{"formula": "Sr2Li6ReTcAs4N4", "sg": "Imm2", "xc": "ML-r2SCAN meta-GGA", "widest phonon gap [cm-1]": 279}